Estimated by a model fitted to DFT

| formula | space group | system | method | remark | result |
|---|---|---|---|---|---|
| quartz (silica) | P3$_2$21, No. 154 | K$_{i}$-K$_{i}$ pair | surrogate DFT-HSE06 | shallow levels aren't counted | (2+/0) level relative to the valence band maximum 5.05 eV |
| InGaZnO4 | P2/m | Mg on In's site next to Ti on In's site, an ordered alloy | surrogate DFT-HSE06 | shallow levels aren't counted | (+/0) level relative to the valence band maximum 0.17 eV |
| θ-Al2O3 | C2/m | As on Al's site next to interstitial F | ML-DFT-HSE06 | shallow levels aren't counted | (2+/+) level relative to the valence band maximum 0.08 eV |
| 2H-molybdenum disulphide | - | Ti$_{Mo}$-F$_{i}$ pair | surrogate DFT-HSE06 | shallow levels aren't counted | (−/2−) level relative to the valence band maximum 0.69 eV |
| cubic diamond (carbon) | - | Pd$_{C}$-Cu$_{i}$ pair | ML-predicted DFT-HSE06 | shallow levels aren't counted | (0/−) level relative to the valence band maximum 3.04 eV |
| indium phosphide | - | W$_{In}$-Co$_{i}$ pair | ML-DFT-HSE06 | shallow levels aren't counted | (2+/+) level relative to the valence band maximum 0.84 eV |
| magnesium oxide | - | La$_{Mg}$-F$_{i}$ pair | ML-predicted DFT-HSE06 | shallow levels aren't counted | (+/0) level relative to the valence band maximum 0.72 eV |
| zircon-type hafnium silicate | - | In$_{Hf}$-Ni$_{Si}$ pair | ML-DFT-HSE06 | shallow levels aren't counted | (0/−) level relative to the valence band maximum 0.95 eV |
| wurtzite GaN | P63mc | As on N's site next to interstitial C | surrogate DFT-HSE06 | shallow levels aren't counted | (0/−) level relative to the valence band maximum 2.97 eV |
| monoclinic hafnia | P2$_1$/c, No. 14 | Ba$_{Hf}$-Mn$_{Hf}$ pair | estimated DFT-HSE06 | shallow levels aren't counted | (−/2−) level relative to the valence band maximum 2 eV |
| silicon | - | Sb$_{Si}$-Cr$_{i}$ pair | estimated DFT-HSE06 | shallow levels aren't counted | (2+/+) level relative to the valence band maximum 0.7 eV |
| 4H-silicon carbide | - | C$_{Si}$-Sr$_{Si}$ pair | ML-predicted DFT-HSE06 | shallow levels aren't counted | (−/2−) level relative to the valence band maximum 2.07 eV |
| cubic Y2O3 | Ia-3 | C on O's site next to interstitial O | surrogate DFT-HSE06 | shallow levels aren't counted | (0/−) level relative to the valence band maximum 4.07 eV |
| boron nitride | F$\bar{4}$3m, No. 216 | C$_{N}$-Ti$_{B}$ pair | surrogate DFT-HSE06 | shallow levels aren't counted | (+/0) level relative to the valence band maximum 0.08 eV |
| zircon-type ZrSiO$_4$ | - | B$_{Si}$-Zn$_{Zr}$ pair | ML-DFT-HSE06 | shallow levels aren't counted | (2−/3−) level relative to the valence band maximum 2.07 eV |
| germanium | - | Al$_{Ge}$-In$_{Ge}$ pair | ML-predicted DFT-HSE06 | shallow levels aren't counted | (0/−) level relative to the valence band maximum 0.15 eV |
| bixbyite In2O3 | Ia-3 | Al on In's site next to C on In's site | ML-predicted DFT-HSE06 | shallow levels aren't counted | (2+/+) level relative to the valence band maximum 0.69 eV |
| ordered Hf$_{0.5}$Zr$_{0.5}$O$_2$ | Pc, No. 7 | Be$_{Zr}$-Fe$_{Zr}$ pair, ordered alloy | ML-DFT-HSE06 | shallow levels aren't counted | (4−/5−) level relative to the valence band maximum 5.47 eV |
| monoclinic zirconium dioxide | - | Mg$_{Zr}$-Se$_{O}$ pair | surrogate DFT-HSE06 | shallow levels aren't counted | (2+/0) level relative to the valence band maximum 1.69 eV |
| tetragonal STO | - | Zn$_{Sr}$-H$_{i}$ pair | estimated DFT-HSE06 | shallow levels aren't counted | (2+/+) level relative to the valence band maximum 0.36 eV |
| zinc-blende CdTe | F-43m | P on Cd's site next to interstitial Li | ML-estimated DFT-HSE06 | shallow levels aren't counted | (2+/0) level relative to the valence band maximum 0.9 eV |
| sinoite (disilicon dinitride oxide) | - | F$_{O}$-W$_{Si}$ pair | ML-DFT-HSE06 | shallow levels aren't counted | (2−/3−) level relative to the valence band maximum 6.29 eV |
| c-boron arsenide | - | B$_{As}$-Sc$_{B}$ pair | ML-DFT-HSE06 | shallow levels aren't counted | (−/2−) level relative to the valence band maximum 1.12 eV |
| gallium arsenide | - | Al$_{Ga}$-V$_{Ga}$ pair | ML-estimated DFT-HSE06 | shallow levels aren't counted | (−/2−) level relative to the valence band maximum 0.45 eV |
| beta-gallium(III) oxide | - | F$_{O}$-Sr$_{Ga}$ pair | ML-predicted DFT-HSE06 | shallow levels aren't counted | (+/0) level relative to the valence band maximum 0.57 eV |
| zinc-blende SiGe | F-43m | Fe on Ge's site next to interstitial Be, an ordered alloy | surrogate DFT-HSE06 | shallow levels aren't counted | (2+/0) level relative to the valence band maximum 0.34 eV |
| fluorite calcium fluoride | - | Li$_{i}$-N$_{i}$ pair | ML-estimated DFT-HSE06 | shallow levels aren't counted | (3+/2+) level relative to the valence band maximum 1.9 eV |
| β-silicon nitride | P6$_3$/m, No. 176 | Mg$_{Si}$-Cr$_{i}$ pair | ML-predicted DFT-HSE06 | shallow levels aren't counted | (+/0) level relative to the valence band maximum 1.05 eV |
| cubic Sc2O3 | Ia-3 | In on Sc's site next to Re on Sc's site | ML-predicted DFT-HSE06 | shallow levels aren't counted | (+/0) level relative to the valence band maximum 4.21 eV |